Surrogate-model predictions for materials that may not exist (not simulated directly).

1. AgTe4Y6 (#12): ML-DFT (r2SCAN) bulk modulus 60 GPa
2. CaSe5Y4 (#87): ML-r2SCAN+rVV10 bulk modulus 80 GPa